Estimates for ideal, clean interfaces

## I4/mcm Ta2Ni(101) on Fm-3m Rh2P(111)
ML-estimated r2SCAN+rVV10 results
ideal work of separation: 4.22 J/m^2

## TiAl(101)/ilmenite-type ZnTiO3(10−14)
ML-estimated r2SCAN+rVV10 results
remark: this method failed a lab check: a work of adhesion's change between two substrates
ideal work of separation: 2.15 J/m^2

## P213 FeSi(110) deposited on Pm-3m K3AuO(110)
ML-estimated r2SCAN+rVV10 results
ideal work of separation: 1.31 J/m^2

## Pm-3m LuMg(111) deposited on F-43m InSb(110)
ML-estimated r2SCAN+rVV10 results
remark: this method failed a lab check: work of separation
ideal work of separation: 2.31 J/m^2

## P4/nmm WO3(001) deposited on C2221 BaNb2O6(001)
ML-estimated r2SCAN+rVV10 results
ideal work of separation: 0.42 J/m^2

## Fm-3m ZrO2(111) deposited on P63/mmc LiO(0001)
ML-estimated r2SCAN+rVV10 results
ideal work of separation: 0.72 J/m^2

## P4/mmm MnPd(001) deposited on P42/nmc ZrO2(100)
ML-estimated r2SCAN+rVV10 results
remark: this method failed a lab check: work of separation
ideal work of separation: 1.63 J/m^2

## Ru(0001)/spinel-type ZnAl2O4(001)
ML-estimated r2SCAN+rVV10 results
remark: this method failed a lab check: a work of adhesion's change between two substrates
ideal work of separation: 1.26 J/m^2

## I-43d Y2C3(100) on P-421m BaTe3(001)
ML-estimated r2SCAN+rVV10 results
remark: this method failed a lab check: work of separation
ideal work of separation: 2.33 J/m^2

## P21/c MoO2(10-1) on Fm-3m LiF(100)
ML-estimated r2SCAN+rVV10 results
remark: this method failed a lab check: work of separation
ideal work of separation: 0.23 J/m^2

## Pm-3m MgPd(110) deposited on R-3m PtCoO2(0001)
ML-estimated r2SCAN+rVV10 results
ideal work of separation: 4.58 J/m^2

## Im-3m Ta(100) on Cmcm ScSi(111)
ML-estimated r2SCAN+rVV10 results
ideal work of separation: 3.23 J/m^2

## Pm-3n Mo3Si(111) deposited on P213 RhSi(111)
ML-estimated r2SCAN+rVV10 results
ideal work of separation: 5.09 J/m^2

## P63/mmc C(0001) deposited on Pbam Y4C5(010)
ML-estimated r2SCAN+rVV10 results
ideal work of separation: 0.91 J/m^2

## Fd-3m C(110) deposited on Pnma GdGaO3(110)
ML-estimated r2SCAN+rVV10 results
ideal work of separation: 1.05 J/m^2

## Pm-3m ZrRu(110) deposited on Fm-3m KCl(100)
ML-estimated r2SCAN+rVV10 results
remark: this method failed a lab check: work of separation
ideal work of separation: 0.5 J/m^2

## Fm-3m YN(100) deposited on P42/mnm NiF2(100)
ML-estimated r2SCAN+rVV10 results
ideal work of separation: 0.78 J/m^2

## Pm-3m MgAg(110) on Cmc21 Ca3Ti2O7(100)
ML-estimated r2SCAN+rVV10 results
remark: this method failed a lab check: work of separation
ideal work of separation: 1.08 J/m^2

## Pbcn W2C(010) deposited on P63/mmc Ti(0001)
ML-estimated r2SCAN+rVV10 results
ideal work of separation: 5.64 J/m^2

## Pnma TiSi(110) on Cmcm ZrSi2(010)
ML-estimated r2SCAN+rVV10 results
ideal work of separation: 2.94 J/m^2

## P-43m Cu3TaSe4(110) on C2/c ZrMo2O8(001)
ML-estimated r2SCAN+rVV10 results
ideal work of separation: 0.48 J/m^2

## P63/mmc Tm(0001) deposited on Pnma Pt2Ge3(100)
ML-estimated r2SCAN+rVV10 results
ideal work of separation: 4.01 J/m^2

## Fd-3m YRh2(100) on R-3m KPrO2(10-14)
ML-estimated r2SCAN+rVV10 results
remark: this method failed a lab check: work of separation
ideal work of separation: 1.29 J/m^2

## Fm-3m BaSe(100) deposited on P21/c Ag2SiS3(001)
ML-estimated r2SCAN+rVV10 results
ideal work of separation: 0.75 J/m^2

## I4/mcm Mo5Ge3(100) deposited on Pnma ZrGe(001)
ML-estimated r2SCAN+rVV10 results
ideal work of separation: 2.21 J/m^2

## I4/mmm MoSi2(001) deposited on Fm-3m KBr(110)
ML-estimated r2SCAN+rVV10 results
remark: this method failed a lab check: work of separation
ideal work of separation: 0.42 J/m^2

## I41/a HfGeO4(001) deposited on P21 HfZrO4(001) [ferroelectric hafnia (100)]
ML-estimated r2SCAN+rVV10 results
ideal work of separation: 3.49 J/m^2

## R3m CsGeI3(11-20) on Ia-3d Y3Al5O12(110)
ML-estimated r2SCAN+rVV10 results
ideal work of separation: 0.52 J/m^2

## Fm-3m Ir2P(110) deposited on Fm-3m NdSe(100)
ML-estimated r2SCAN+rVV10 results
ideal work of separation: 2.37 J/m^2

## P4/mmm MnPt(101) deposited on Fd-3m ScNi2(111)
ML-estimated r2SCAN+rVV10 results
ideal work of separation: 3.95 J/m^2

## P42/nmc HfO2(001) deposited on P63mc CuI(11-20)
ML-estimated r2SCAN+rVV10 results
ideal work of separation: 0.38 J/m^2

## P42/mnm TaO2(100) deposited on Im-3m Li(110)
ML-estimated r2SCAN+rVV10 results
ideal work of separation: 1.38 J/m^2